{"compound": "ZrO2–In3Cd interface", "method": "ML-DFT (r2SCAN)", "remark": "a learned potential made the glass", "unrelaxed work of adhesion [J m⁻²]": 0.5}
{"compound": "CaNbSc6", "space_group": "No. 123", "method": "ML-DFT (r2SCAN)", "compression modulus [GPa]": 50}
{"compound": "In12Pt", "space_group": "No. 38", "system": "indium–platinum anti-site defect pair, charge: 0", "method": "ML-DFT (r2SCAN)", "energy required to interchange two atoms on nearby lattice sites [eV]": 1.0}
{"compound": "amorphous Al37Si37La26 oxide", "method": "an ML model of a learned potential", "ρ_mass [g/cm³]": 3.7}
{"compound": "YTaO4(001) on a KTbS2(10-11) substrate", "method": "ML-r2SCAN+rVV10 with HSE06 band edges", "remark": "4f levels left out", "VBO (film relative to the substrate) [eV]": -2.6}
{"compound": "amorphous SiO2/HfO2 with an oxide layer of 50% Ge and 50% Sn, at 3.6×10¹⁴ cations/cm²", "method": "ML-DFT (r2SCAN)", "remark": "a learned potential made the glass; this method failed a lab check; the HfO2 is largely crystalline", "shift in threshold voltage [V]": -0.06}
{"compound": "Be17Hf11Ni6Ru3", "space_group": "No. 139", "method": "ML-DFT (r2SCAN)", "intraband plasma frequency [eV]": 2.3}
{"compound": "monolayer Bi2Te3 on Td-WTe2", "method": "ML-r2SCAN+rVV10 with HSE06 band edges", "remark": "this method failed a lab check", "Schottky barrier Φ_n [eV]": -0.3}